ML-r²SCAN+rVV10 gives amorphous Ag55Ca33B12 oxide (remark: a learned potential made the glass) a density (d) of 5.41 g/cm^3.
ML-r²SCAN+rVV10 predicts that (Ta<sub>2</sub>O<sub>5</sub>)<sub>0.439</sub>(ZrO<sub>2</sub>)<sub>0.432</sub>(SiO<sub>2</sub>)<sub>0.129</sub> glass (remark: a learned potential made the glass) has a density (d) of 6.60 g/cm^3.
ML-r²SCAN+rVV10 gives amorphous Sn52In22Ti16Zr10 oxide (remark: a learned potential made the glass) a density (d) of 6.17 g/cm^3.
ML-r²SCAN+rVV10 predicts that amorphous Co43Si36Sr21 oxide (remark: a learned potential made the glass) has a density (d) of 3.90 g/cm^3.
ML-r²SCAN+rVV10 gives (HfO<sub>2</sub>)<sub>0.78</sub>(La<sub>2</sub>O<sub>3</sub>)<sub>0.099</sub>(ZrO<sub>2</sub>)<sub>0.121</sub> glass (remark: a learned potential made the glass) a density (d) of 8.40 g/cm^3.
ML-r²SCAN+rVV10 gives (Ta<sub>2</sub>O<sub>5</sub>)<sub>0.25</sub>(BaO)<sub>0.462</sub>(TiO<sub>2</sub>)<sub>0.287</sub> glass (remark: a learned potential made the glass) a density (d) of 6.10 g/cm^3.
ML-r²SCAN+rVV10 gives (HfO<sub>2</sub>)<sub>0.75</sub>(GeO<sub>2</sub>)<sub>0.16</sub>(SnO<sub>2</sub>)<sub>0.09</sub> glass (remark: a learned potential made the glass) a density (d) of 8.37 g/cm^3.
ML-r²SCAN+rVV10 gives (HfO<sub>2</sub>)<sub>0.688</sub>(SiO<sub>2</sub>)<sub>0.254</sub>(La<sub>2</sub>O<sub>3</sub>)<sub>0.058</sub> glass (remark: a learned potential made the glass) a density (d) of 7.36 g/cm^3.
ML-r²SCAN gives non-crystalline Ba<sub>66</sub>Zr<sub>22</sub>Ta<sub>12</sub> (at.%) (remark: a learned potential made the glass) a density (d) of 5.06 g/cm^3.
ML-r²SCAN+rVV10 gives amorphous Hf83Ti17 oxide (remark: a learned potential made the glass) a density (d) of 8.67 g/cm^3.
ML-r²SCAN+rVV10 predicts that (SiO<sub>2</sub>)<sub>0.718</sub>(Na<sub>2</sub>O)<sub>0.147</sub>(Li<sub>2</sub>O)<sub>0.135</sub> glass (remark: a learned potential made the glass) has a density (d) of 2.35 g/cm^3.
ML-r²SCAN predicts that non-crystalline Fe<sub>61</sub>Mo<sub>18</sub>B<sub>21</sub> (at.%) (remark: a learned potential made the glass) has a density (d) of 7.92 g/cm^3.
ML-r²SCAN+rVV10 predicts that amorphous Al82B12Y6 oxide (remark: a learned potential made the glass) has a density (d) of 3.20 g/cm^3.
ML-r²SCAN predicts that non-crystalline Fe<sub>65</sub>Zr<sub>24</sub>B<sub>11</sub> (at.%) (remark: a learned potential made the glass) has a density (d) of 7.17 g/cm^3.
ML-r²SCAN+rVV10 predicts that amorphous Ga82B18 oxynitride with 31% N (remark: a learned potential made the glass) has a density (d) of 4.76 g/cm^3.
ML-r²SCAN+rVV10 gives Zn<sub>20</sub>Ag<sub>6</sub>Se<sub>74</sub> glass (at.%) (remark: a learned potential made the glass) a density (d) of 4.88 g/cm^3.
ML-r²SCAN+rVV10 gives amorphous Te62Zr18Ta12La8 oxide (remark: a learned potential made the glass) a density (d) of 5.75 g/cm^3.
ML-r²SCAN+rVV10 predicts that amorphous Ba42Nb29B29 oxide (remark: a learned potential made the glass) has a density (d) of 4.54 g/cm^3.
ML-r²SCAN gives amorphous Fe68B29Ga3 (remark: a learned potential made the glass) a density (d) of 7.20 g/cm^3.
ML-r²SCAN+rVV10 gives In<sub>19</sub>As<sub>71</sub>S<sub>10</sub> glass (at.%) (remark: a learned potential made the glass) a density (d) of 5.20 g/cm^3.
ML-r²SCAN+rVV10 gives (Ga<sub>2</sub>O<sub>3</sub>)<sub>0.739</sub>(MgO)<sub>0.261</sub> glass (remark: a learned potential made the glass) a density (d) of 4.95 g/cm^3.
ML-r²SCAN+rVV10 predicts that amorphous Si72Y20B8 oxide (remark: a learned potential made the glass) has a density (d) of 2.85 g/cm^3.
ML-r²SCAN+rVV10 predicts that (ZnO)<sub>0.474</sub>(GeO<sub>2</sub>)<sub>0.326</sub>(SnO<sub>2</sub>)<sub>0.147</sub>(Ga<sub>2</sub>O<sub>3</sub>)<sub>0.053</sub> glass (remark: a learned potential made the glass) has a density (d) of 5.32 g/cm^3.
ML-r²SCAN gives Si<sub>76</sub>B<sub>19</sub>C<sub>5</sub> glass (remark: a learned potential made the glass) a density (d) of 3.91 g/cm^3.
ML-r²SCAN+rVV10 predicts that amorphous Ni78Ti22 oxide (remark: a learned potential made the glass) has a density (d) of 5.21 g/cm^3.
ML-r²SCAN+rVV10 gives (HfO<sub>2</sub>)<sub>0.55</sub>(ZrO<sub>2</sub>)<sub>0.25</sub>(BaO)<sub>0.2</sub> glass (remark: a learned potential made the glass) a density (d) of 7.38 g/cm^3.
ML-r²SCAN+rVV10 predicts that amorphous Ge37Te37Se12S14 (remark: a learned potential made the glass) has a density (d) of 4.76 g/cm^3.
ML-r²SCAN+rVV10 predicts that amorphous La30Hf27Al24Ta19 oxide (remark: a learned potential made the glass) has a density (d) of 6.95 g/cm^3.
ML-r²SCAN+rVV10 predicts that (SnO<sub>2</sub>)<sub>0.38</sub>(SiO<sub>2</sub>)<sub>0.36</sub>(ZrO<sub>2</sub>)<sub>0.15</sub>(WO<sub>3</sub>)<sub>0.11</sub> glass (remark: a learned potential made the glass) has a density (d) of 4.72 g/cm^3.
ML-r²SCAN+rVV10 predicts that V<sub>36</sub>Sb<sub>23</sub>S<sub>41</sub> glass (at.%) (remark: a learned potential made the glass) has a density (d) of 4.78 g/cm^3.
ML-r²SCAN+rVV10 gives (TeO<sub>2</sub>)<sub>0.726</sub>(Ga<sub>2</sub>O<sub>3</sub>)<sub>0.146</sub>(Ta<sub>2</sub>O<sub>5</sub>)<sub>0.127</sub> glass (remark: a learned potential made the glass) a density (d) of 5.81 g/cm^3.
ML-r²SCAN gives non-crystalline Fe<sub>30</sub>Co<sub>27</sub>W<sub>15</sub>Si<sub>28</sub> (at.%) (remark: a learned potential made the glass) a density (d) of 9.43 g/cm^3.